Machine-learning estimates, not calculations

Within estimated r²SCAN+rVV10, P4/mmm MnAl(001) deposited on Fm$\bar{3}$m Cu(111) is found to have a work of separation per unit area of 3.1 J/m^2. Within estimated r²SCAN+rVV10, Pnma NiGe(001) on Pm-3m TiRe(110) is found to have a work of separation per unit area of 3.9 J/m^2. Within estimated r²SCAN+rVV10, P63/mmc Lu(0001) on P-3m1 CaZn2As2(0001) (remark: this method failed a lab check: work of separation) is found to have a work of separation per unit area of 2.3 J/m^2. Within estimated r²SCAN+rVV10, Al$_{3}$Sc(111) deposited on polar orthorhombic hafnia-structured ZrO$_{2}$(210) (remark: this method failed a lab check: a work of adhesion's change between two substrates) is found to have an interface separation energy of 1.4 J/m^2. P6$_{3}$/mmc Sr(0001) deposited on P6$_{3}$/mmc V$_{2}$AlC(0001) was studied in estimated r²SCAN+rVV10, where its work of separation per unit area equals 2 J/m^2. Within estimated r²SCAN+rVV10, Ta(110) deposited on N-terminated MoN(11$\bar{2}$0) (remark: this method has passed no lab check, and failed one on pairs that react) is found to have an interface separation energy of 4.3 J/m^2. Within estimated r²SCAN+rVV10, P$\bar{3}$m1 PtTe$_{2}$(0001) deposited on Fm$\bar{3}$m Li$_{3}$Sb(111) (remark: this method failed a lab check: work of separation) is found to have a work of separation per unit area of 0.6 J/m^2. Within estimated r²SCAN+rVV10, I4$_{1}$md TaAs(103) deposited on P$\bar{3}$m1 La$_{2}$O$_{3}$(0001) (remark: this method failed a lab check: work of separation) is found to have a work of separation per unit area of 1.2 J/m^2. Within estimated r²SCAN+rVV10, Fm-3m Rh(100) on Fm-3m RbF(100) (remark: this method failed a lab check: work of separation) is found to have a work of separation per unit area of 0.4 J/m^2. Imma BaAg2(112) on Cmcm VB(010) was studied in estimated r²SCAN+rVV10, where its work of separation per unit area equals 2.3 J/m^2. P4$_{2}$/mnm GeO$_{2}$(101) deposited on P2$_{1}$2$_{1}$2$_{1}$ GeF$_{2}$(101) was studied in estimated r²SCAN+rVV10, where its work of separation per unit area equals 0.8 J/m^2. Within estimated r²SCAN+rVV10, Pm$\bar{3}$m CoGa(110) deposited on Pnma LaScO$_{3}$(001) (remark: this method failed a lab check: work of separation) is found to have a work of separation per unit area of 1.3 J/m^2. Within estimated r²SCAN+rVV10, Fm$\bar{3}$m Ni(100) deposited on F$\bar{4}$3m AlAs(110) (remark: this method failed a lab check: work of separation) is found to have a work of separation per unit area of 2.7 J/m^2. I4/m Ti$_{5}$Te$_{4}$(100) deposited on P$\bar{3}$m1 Li$_{2}$CeP$_{2}$(0001) was studied in estimated r²SCAN+rVV10 (remark: this method failed a lab check: work of separation), where its work of separation per unit area equals 0.3 J/m^2. Pnma FeB(210) deposited on P6$_{3}$/mmc Hf$_{2}$S(0001) was studied in estimated r²SCAN+rVV10, where its work of separation per unit area equals 4.2 J/m^2. Within estimated r²SCAN+rVV10, P6$_{3}$/mmc Co(10$\bar{1}$1) deposited on I$\bar{4}$2d CdSnAs$_{2}$(110) (remark: this method failed a lab check: work of separation) is found to have a work of separation per unit area of 2.1 J/m^2. I4/mmm WSi$_{2}$(101) deposited on Im$\bar{3}$m Fe(110) was studied in estimated r²SCAN+rVV10, where its work of separation per unit area equals 4.2 J/m^2. TiAl(101) deposited on CdF$_{2}$(110) was studied in estimated r²SCAN+rVV10 (remark: this method failed a lab check: a work of adhesion's change between two substrates), where its interface separation energy equals 2.1 J/m^2. Fm-3m Cu(111) on F-43m TaRuSb(110) was studied in estimated r²SCAN+rVV10 (remark: this method failed a lab check: work of separation), where its work of separation per unit area equals 3.1 J/m^2. Within estimated r²SCAN+rVV10, Pm$\bar{3}$m TiTc(100) deposited on Cmcm TlI(001) (remark: this method failed a lab check: work of separation) is found to have a work of separation per unit area of 1.3 J/m^2. Pbcn Mo$_{2}$C(101) deposited on P$\bar{3}$m1 SnS$_{2}$(0001) was studied in estimated r²SCAN+rVV10 (remark: this method failed a lab check: work of separation), where its work of separation per unit area equals 2.8 J/m^2. Within estimated r²SCAN+rVV10, P6$_{3}$/mmc WB$_{2}$(0001) deposited on R$\bar{3}$ ZnGeO$_{3}$(0001) (remark: this method failed a lab check: work of separation) is found to have a work of separation per unit area of 2.2 J/m^2. Pm$\bar{3}$m ScPt(110) deposited on I4/mcm CuAl$_{2}$(110) was studied in estimated r²SCAN+rVV10, where its work of separation per unit area equals 2.7 J/m^2. Fm$\bar{3}$m La(111) deposited on Immm Na$_{2}$PtO$_{2}$(001) was studied in estimated r²SCAN+rVV10 (remark: this method failed a lab check: work of separation), where its work of separation per unit area equals 1.2 J/m^2. Pm$\bar{3}$n Nb$_{3}$Au(110) deposited on Fm$\bar{3}$m HfO$_{2}$(110) was studied in estimated r²SCAN+rVV10 (remark: this method failed a lab check: work of separation), where its work of separation per unit area equals 2.8 J/m^2. Fm$\bar{3}$m Mg$_{2}$Ge(111) deposited on C2/m Ga$_{4}$GeO$_{8}$(20$\bar{1}$) was studied in estimated r²SCAN+rVV10, where its work of separation per unit area equals 1 J/m^2. Within estimated r²SCAN+rVV10, Pm$\bar{3}$m HfIr$_{3}$(100) deposited on Pm$\bar{3}$m TbMg(110) is found to have a work of separation per unit area of 4.3 J/m^2. P63/mmc Hf2S(10-10) on Pm-3m FeCo(110) was studied in estimated r²SCAN+rVV10, where its work of separation per unit area equals 3.2 J/m^2. Within estimated r²SCAN+rVV10, P4/mmm FePt(001) on P4/mmm K2PdCl4(100) (remark: this method failed a lab check: work of separation) is found to have a work of separation per unit area of 0.1 J/m^2. Cmcm ScGe(111) deposited on P6$_{3}$/mmc Cd(0001) was studied in estimated r²SCAN+rVV10, where its work of separation per unit area equals 1.1 J/m^2. Fm$\bar{3}$m Ag(111) deposited on Fm$\bar{3}$m K$_{2}$S(111) was studied in estimated r²SCAN+rVV10 (remark: this method failed a lab check: work of separation), where its work of separation per unit area equals 0.4 J/m^2. Within estimated r²SCAN+rVV10, P$\bar{4}$2$_{1}$c Pd$_{4}$S(100) deposited on P6$_{3}$/mmc Be(10$\bar{1}$0) is found to have a work of separation per unit area of 4.3 J/m^2.